Surrogate-model predictions

ML-HSE06 gives Ge at a Si site paired with a N_i interstitial in α-quartz SiO2 (remark: shallow levels aren't counted) a transition level above valence band (+2/+1) of 0.74 eV.
ML-estimated HSE06 predicts that a nearest-neighbor pair of B replacing a Si atom and Al at a C site in 4H-SiC (remark: shallow levels aren't counted) has a location of ε(+1/0) above the valence band edge of 0.88 eV.
surrogate HSE06 gives substitutional Mg on the Al site adjacent to a single Fe atom replacing Al in wurtzite AlN an energy released by the reaction Fe_Al(0) + Mg_Al(0) → Fe_Al–Mg_Al(0) of 0.5 eV.
surrogate HSE06 gives the Na_Ga-P_Ga pair in InGaZnO4 (P2/m) (an ordered alloy) an energy released by the reaction Na_Ga(-1) + P_Ga(+2) → Na_Ga–P_Ga(+1) of 1.28 eV.
ML-HSE06 gives O at a N site next to Ti on the B site in h-BN (P63/mmc) (remark: shallow levels aren't counted) a 0/-1 level, VBM-referenced of 5.33 eV.
ML-predicted r2SCAN predicts that Lu interstitial with charge +1 in θ-Al2O3 has a migration barrier of 1.74 eV.
ML-HSE06 gives the Li_Ga-N_i pair in wurtzite GaN (P63mc) (remark: shallow levels aren't counted) a (0/-1) level measured from the valence band maximum of 1.58 eV.
ML-estimated HSE06 gives a complex of Ca in place of one Si atom and a H_i interstitial in beta-Si3N4 (P63/m) (remark: shallow levels aren't counted) a +1/0 thermodynamic level (from VBM) of 0.65 eV.
estimated HSE06 predicts that interstitial Co next to interstitial Cr in bulk 2H-WS2 (remark: shallow levels aren't counted) has a +1/0 charge-state transition energy above the VBM of 1.31 eV.
surrogate HSE06 predicts that the La_Hf-Li_Hf complex in monoclinic HfO2 has a complex binding energy with E_F at the conduction band's bottom of -0.22 eV.
ML-predicted HSE06 gives N on the O site paired with a Ti_In substitution in c-In2O3 (remark: shallow levels aren't counted) a transition level above valence band (+4/+3) of 0.88 eV.
surrogate r2SCAN predicts that the interstitial Mo atom [+2] in CaF2 (fluorite-type) has a migration barrier of 1.97 eV.
ML-predicted r2SCAN predicts that interstitial Ca with charge +2 in HfZrO4 (Pc) (ordered ferroelectric) has a migration barrier of 2.12 eV.
estimated HSE06 gives an extra Mn atom between lattice sites paired with the Pd_Si substitutional defect at nearest-neighbour distance in diamond cubic Si a complex binding energy, Pd_Si(-1) + Mn_i(0) → Pd_Si–Mn_i(-1) of 1.43 eV.
surrogate HSE06 predicts that Sr replacing a Zr atom next to a N atom at an interstitial site in monoclinic ZrO2 (P21/c) has a pair binding energy at total charge -4 of -0.48 eV.
ML-HSE06 gives the complex formed by a vanadium interstitial defect and a Ga vacancy in β-gallium(III) oxide (C2/m, #12) a binding energy (positive if they attract) (v_Ga(-2) + vanadium_i(+2) → v_Ga–vanadium_i(0)) of 4.58 eV.
ML-estimated HSE06 gives substitutional Be on the Ge site next to the C-on-Ge substitution in germanium a neutral binding energy of 0.05 eV.
surrogate HSE06 predicts that C atom at an interstitial site with charge 0 in ZrSiO4 (zircon-type) has a migration enthalpy of 1.61 eV.
ML-predicted HSE06 predicts that the O vacancy adjacent to Mg occupying one Y site in bixbyite Y2O3 has a pair binding energy at total charge 0 of 0.66 eV.
estimated HSE06 gives O on the S sublattice and a single Si atom replacing S side by side in 2H-MoS2 a binding energy with pair and constituents neutral of 0.19 eV.
ML-r2SCAN gives O-site Se with an adjacent O vacancy, q = +2 in hafnon, HfSiO4 a rate-limiting migration barrier of 3.03 eV.
surrogate r2SCAN predicts that Lu_i in the +1 charge state in SiGe (F-43m) (ordered zinc-blende) has a migration energy of 1.87 eV.
ML-estimated r2SCAN predicts that C_As–V_As pair carrying total charge +2 in zinc-blende AlAs has a migration barrier of 2.31 eV.
ML-estimated HSE06 gives the 1NN complex of the N_i defect with Se at a site normally held by O in hexagonal La2O3 (remark: shallow levels aren't counted) a +5/+4 ionization level above the VBM of 1.14 eV.